At the ML-r²SCAN level, La5Ga (space group Cmmm) shows a universal anisotropic index of 0.68.

At the ML-r²SCAN level, tetragonal potassium tellurate(VI) (space group P-42m, no. 111) shows a universal anisotropic index of 1.41.

According to ML-r2SCAN+U, hexagonal Mn2IrS3(PS4) (space group P-62m, no. 189) has a universal anisotropic index of 2.76.

According to ML-r²SCAN, tetragonal Y4Zr3 (space group I4/mmm, no. 139) has a universal anisotropic index of 1.09.

At the ML-r²SCAN level, Mn2GaFeO8 (space group Cmmm) shows a universal anisotropic index of 1.63.

According to ML-r²SCAN, orthorhombic Ca2Pt6Se (space group Fmmm, no. 69) has a universal anisotropic index of 0.53.

At the ML-r²SCAN level, Mn6Te29 (space group P-1) shows a universal anisotropic index of 1.46.

According to ML-r2SCAN+rVV10, trigonal Bi4GeS7 (space group P-3m1, no. 164) has a universal anisotropic index of 1.56.

According to ML-r²SCAN, CaTiMoO6 (space group P-31c) has a universal anisotropic index of 1.22.

At the ML-r²SCAN level, rhombohedral SrAg4As2 (space group R-3m, no. 166) shows a universal anisotropic index of 4.8.

At the ML-r²SCAN level, monoclinic Sr2MnZrO6 (space group C2/m, no. 12) shows a universal anisotropic index of 0.33.

According to ML-r²SCAN, cubic Ag5Au8 (space group I-43m, no. 217) has a universal anisotropic index of 0.244.

According to ML-r²SCAN, tetragonal RuPd2Ir (space group I4/mmm, no. 139) has a universal anisotropic index of 0.49.

At the ML-r2SCAN+rVV10 level, monoclinic Tb6Br7 (space group C2/m, no. 12) shows a universal anisotropic index of 0.67.

At the ML-r2SCAN+rVV10 level, orthorhombic iodotrifluoromethane (space group Cmc2_1, no. 36) shows a universal anisotropic index of 1.86.

At the ML-r²SCAN level, monoclinic Sr2Cu(AsO4)2 (space group C2/m, no. 12) shows a universal anisotropic index of 3.2.

According to ML-r²SCAN, TaRh4Cu3 (space group P4/mmm) has a universal anisotropic index of 1.32.

According to ML-r²SCAN, monoclinic Zr4Ta3Co2Pd3Rh3 (space group Pm, no. 6) has a universal anisotropic index of 0.41.

According to ML-r²SCAN, monoclinic HfZrIrAs (space group P2_1/m, no. 11) has a universal anisotropic index of 0.75.

At the ML-r2SCAN+rVV10 level, rhombohedral CaIn4Bi2 (space group R3m, no. 160) shows a universal anisotropic index of 1.70.

At the ML-r²SCAN level, orthorhombic Sr4Cu3Cd2O4W4 (space group Ibam, no. 72) shows a universal anisotropic index of 0.50.

According to ML-r²SCAN, tetragonal AlMnRh4Zn2 (space group P4/mmm, no. 123) has a universal anisotropic index of 0.58.

At the ML-r²SCAN level, BaAu2Ga4 (space group P42/mnm) shows a universal anisotropic index of 1.44.

At the ML-r2SCAN+rVV10 level, trigonal Cs3TlW11Se6S19 (space group P-3m1, no. 164) shows a universal anisotropic index of 3.7.